Estimated by a model fitted to DFT

- hexagonal lanthana, $\mathrm{Al_{La}}$–$\mathrm{Na_{i}}$ pair: ML-HSE06 binding energy E$_b$ ($\mathrm{Al_{La}}$[0] + $\mathrm{Na_{i}}$[+1] -> ($\mathrm{Al_{La}}$-$\mathrm{Na_{i}}$)[+1], isolated defects minus complex) 0.51 eV
- anatase (titanium dioxide), $\mathrm{Mn_{Ti}}$–$\mathrm{N_{O}}$ pair: surrogate HSE06 binding energy E$_b$ ($\mathrm{Mn_{Ti}}$[0] + $\mathrm{N_{O}}$[+4] -> ($\mathrm{Mn_{Ti}}$-$\mathrm{N_{O}}$)[+4], isolated defects minus complex) 0.93 eV
- zinc-blende InP [F-43m], La on In's site next to a vacancy of P: surrogate HSE06 binding energy E$_b$ ($\mathrm{La_{In}}$[0] + $\mathrm{V_{P}}$[+1] -> ($\mathrm{La_{In}}$-$\mathrm{V_{P}}$)[+1], isolated defects minus complex) 0.5 eV
- ZB gallium arsenide, $\mathrm{W_{Ga}}$–$\mathrm{V_{Ga}}$ pair: surrogate HSE06 binding energy E$_b$ ($\mathrm{W_{Ga}}$[+1] + $\mathrm{V_{Ga}}$[-1] -> ($\mathrm{W_{Ga}}$-$\mathrm{V_{Ga}}$)[0], isolated defects minus complex) 1.74 eV
- cubic indium(III) oxide, $\mathrm{Cd_{In}}$–$\mathrm{Cd_{In}}$ pair: ML-estimated HSE06 (remark: shallow levels aren't counted) transition level ε(-1/-2) measured from the VBM 1.43 eV
- monoclinic HfO2 [P21/c], Ag on Hf's site next to Cu on Hf's site: ML-predicted HSE06 binding energy E$_b$ (Fermi level at the host's own trapped hole's level, isolated defects minus complex) 0.47 eV
- ordered crystalline IGZO, $\mathrm{Si_{i}}$ migration, charge state +2: surrogate HSE06 migration barrier 1.36 eV
- 2H-tungsten diselenide, $\mathrm{Cd_{W}}$–$\mathrm{Sn_{W}}$ pair: ML-HSE06 binding energy E$_b$ ($\mathrm{Cd_{W}}$[0] + $\mathrm{Sn_{W}}$[-1] -> ($\mathrm{Cd_{W}}$-$\mathrm{Sn_{W}}$)[-1], isolated defects minus complex) 0.43 eV
- diamond-cubic Ge [Fd-3m], As on Ge's site next to interstitial Ni: ML-predicted HSE06 binding energy E$_b$ ($\mathrm{As_{Ge}}$[+1] + $\mathrm{Ni_{i}}$[0] -> ($\mathrm{As_{Ge}}$-$\mathrm{Ni_{i}}$)[+1], isolated defects minus complex) -0.01 eV
- cubic Y2O3 [Ia-3], W on Y's site next to interstitial H: ML-estimated HSE06 binding energy E$_b$ ($\mathrm{W_{Y}}$[+2] + $\mathrm{H_{i}}$[-1] -> ($\mathrm{W_{Y}}$-$\mathrm{H_{i}}$)[+1], isolated defects minus complex) 1.66 eV
- monoclinic zirconium dioxide [P2$_1$/c, monoclinic], $\mathrm{Ga_{Zr}}$–$\mathrm{W_{Zr}}$ pair: ML-estimated HSE06 binding energy E$_b$ ($\mathrm{Ga_{Zr}}$[0] + $\mathrm{W_{Zr}}$[+2] -> ($\mathrm{Ga_{Zr}}$-$\mathrm{W_{Zr}}$)[+2], isolated defects minus complex) 0.37 eV
- rutile tin dioxide, $\mathrm{N_{O}}$–$\mathrm{Si_{Sn}}$ pair: ML-estimated HSE06 (remark: shallow levels aren't counted) acceptor ionization energy (0/-1) 2.73 eV
- α-aluminum oxide [R$\bar{3}$c, rhombohedral], $\mathrm{C_{Al}}$–$\mathrm{Fe_{i}}$ pair: ML-predicted HSE06 binding energy E$_b$ ($\mathrm{C_{Al}}$[0] + $\mathrm{Fe_{i}}$[+1] -> ($\mathrm{C_{Al}}$-$\mathrm{Fe_{i}}$)[+1], isolated defects minus complex) 2.63 eV
- fluorite calcium fluoride, $\mathrm{Si_{Ca}}$–$\mathrm{H_{i}}$ pair: surrogate HSE06 binding energy E$_b$ ($\mathrm{Si_{Ca}}$[+2] + $\mathrm{H_{i}}$[-1] -> ($\mathrm{Si_{Ca}}$-$\mathrm{H_{i}}$)[+1], isolated defects minus complex) 3.9 eV
- hexagonal gallium nitride, $\mathrm{Na_{Ga}}$–$\mathrm{V_{Ga}}$ pair: ML-estimated HSE06 binding energy E$_b$ ($\mathrm{Na_{Ga}}$[0] + $\mathrm{V_{Ga}}$[+1] -> ($\mathrm{Na_{Ga}}$-$\mathrm{V_{Ga}}$)[+1], isolated defects minus complex) 2.65 eV
- diamond-cubic carbon, Ni–vacancy pair moving on the C sublattice, charge state -2: ML-r2SCAN migration barrier 6.73 eV
- α-quartz germania, $\mathrm{Ti_{Ge}}$–$\mathrm{V_{O}}$ pair: surrogate HSE06 binding energy E$_b$ ($\mathrm{Ti_{Ge}}$[0] + $\mathrm{V_{O}}$[0] -> ($\mathrm{Ti_{Ge}}$-$\mathrm{V_{O}}$)[0], isolated defects minus complex) -0.41 eV
- diamond cubic silicon, $\mathrm{Ag_{Si}}$–$\mathrm{S_{Si}}$ pair: ML-HSE06 (remark: shallow levels aren't counted) transition level ε(+2/+1) measured from the VBM 0.02 eV
- wurtzite AlN [P63mc], Fe on Al's site next to interstitial C: surrogate HSE06 (remark: shallow levels aren't counted) transition level ε(+3/+2) measured from the VBM 0.63 eV
- HZO [Pc, monoclinic], $\mathrm{Fe_{Hf}}$–$\mathrm{V_{Zr}}$ pair, ordered alloy: ML-estimated HSE06 (remark: shallow levels aren't counted) transition level ε(0/-1) measured down from the CBM 4.42 eV
- 4H-silicon carbide, $\mathrm{B_{C}}$–$\mathrm{Sb_{Si}}$ pair: surrogate HSE06 binding energy E$_b$ (neutral defects, isolated defects minus complex) 3.57 eV
- copper(I) oxide [Pn$\bar{3}$m, cubic], $\mathrm{Mo_{Cu}}$–$\mathrm{Sn_{Cu}}$ pair: estimated HSE06 binding energy E$_b$ ($\mathrm{Mo_{Cu}}$[+1] + $\mathrm{Sn_{Cu}}$[+1] -> ($\mathrm{Mo_{Cu}}$-$\mathrm{Sn_{Cu}}$)[+2], isolated defects minus complex) -0.47 eV
- β-Si3N4 [P63/m], Hf on Si's site next to Sr on Si's site: estimated HSE06 (remark: shallow levels aren't counted) transition level ε(-1/-2) measured from the VBM 2.21 eV
- wurtzite zinc oxide, $\mathrm{P_{Zn}}$–$\mathrm{Sn_{Zn}}$ pair: ML-estimated HSE06 (remark: shallow levels aren't counted) transition level ε(+3/+2) measured from the VBM 1.96 eV
- zinc-blende SiGe [F-43m], Al on Si's site next to B on Ge's site, an ordered alloy: ML-predicted HSE06 binding energy E$_b$ (neutral defects, isolated defects minus complex) -0.31 eV
- zircon-type hafnium silicate, $\mathrm{As_{O}}$–$\mathrm{Si_{Hf}}$ pair: surrogate HSE06 (remark: shallow levels aren't counted) transition level ε(-1/-2) measured from the VBM 5.79 eV
- magnesium oxide [Fm$\bar{3}$m, cubic], $\mathrm{Li_{Mg}}$–$\mathrm{Cu_{i}}$ pair: ML-estimated HSE06 binding energy E$_b$ (Fermi energy at mid-gap, isolated defects minus complex) 0.95 eV
- CuAu-I ordered InGaAs$_2$, $\mathrm{Hf_{Ga}}$–$\mathrm{H_{i}}$ pair, ordered alloy: ML-estimated HSE06 binding energy E$_b$ (Fermi energy at the conduction band edge, isolated defects minus complex) 0.1 eV
- quartz (silica) [P3$_2$21, trigonal], $\mathrm{Be_{Si}}$–$\mathrm{Zr_{Si}}$ pair: ML-estimated HSE06 binding energy E$_b$ ($\mathrm{Be_{Si}}$[0] + $\mathrm{Zr_{Si}}$[0] -> ($\mathrm{Be_{Si}}$-$\mathrm{Zr_{Si}}$)[0], isolated defects minus complex) 1.2 eV
- Ga2O3 [C2/m], Sr migration by the interstitial mechanism, β-phase, charge +2: estimated r2SCAN migration barrier 0.83 eV
- hexagonal boron nitride, $\mathrm{Co_{i}}$–$\mathrm{Cu_{i}}$ pair: ML-estimated HSE06 binding energy E$_b$ ($\mathrm{Co_{i}}$[0] + $\mathrm{Cu_{i}}$[-1] -> ($\mathrm{Co_{i}}$-$\mathrm{Cu_{i}}$)[-1], isolated defects minus complex) 1.31 eV
- zinc-blende gallium antimonide [F$\bar{4}$3m, cubic], $\mathrm{La_{Ga}}$–$\mathrm{Mg_{Ga}}$ pair: ML-estimated HSE06 binding energy E$_b$ ($\mathrm{La_{Ga}}$[0] + $\mathrm{Mg_{Ga}}$[-1] + h⁺ -> ($\mathrm{La_{Ga}}$-$\mathrm{Mg_{Ga}}$)[0], isolated defects minus complex) 0.08 eV